Rough figures, taken from calculations and perturbed at random.

Entry for wide sample 6 of the contact of amorphous Ti₀.₅₀(Si,Ge)0.50 on Si₀.₅Ge₀.₅ with Ge replaced by Sb at plane 4, site 6 (2 Ge and 2 Si neighbours): approximate HSE06 + spin-orbit coupling ΔΦ_Bn = -0.51 eV.
With exchange and correlation described by approximate HSE06 (VASP, unrelaxed, k points: 2), the ΔΦ_Bn for the B-doped a-Ti₀.₅₀Si₀.₅₀/Si contact (sample 26, dopant on Si site 1 in plane 5, with 4 Si neighbors) is about 1.1 eV.
Evaluating the ΔΦ_Bn for C for Si in plane 3 (site 2, with 2 Ge and 2 Si as neighbours) at a contact of amorphous Ti0.62(Si,Ge)0.38 on Si0.5Ge0.5, sample 1 with approximate r2SCAN (Ansatz, on VASP's structure) gives 0.1 eV.
The approximate HSE06 + spin-orbit coupling ΔΦ_Bn for Se for Si in plane 1 (site 1, with 1 Ge and 3 Si as neighbours) at a contact of amorphous Ti0.50(Si,Ge)0.50 on Si0.5Ge0.5, wide sample 6 is about -0.36 eV.
For S in a void of the film (site 3, with 1 Ti and 4 Si as neighbours) at a contact of amorphous Ti0.50Si0.50 on Si, sample 6, the ΔΦ_Bn at the approximate HSE06 + spin-orbit coupling level of theory is 0.0 eV.
If approximate r2SCAN (VASP, relaxed) is used for B substituting for Ge in the amorphous layer at the Ti₀.₅₀(Si,Ge)0.50/Si₀.₅Ge₀.₅ interface (site 1, coordinated by 1 Ti, 3 Ge and 1 Si, sample 1), the resulting ΔΦ_Bn is 0.3 eV.
